# Learned estimates of DFT results for possibly hypothetical materials (not calculations)

formula; space group; method; transverse acoustic velocity [km s⁻¹]
NbV2Ga; Ama2; ML-r2SCAN meta-GGA; 2.95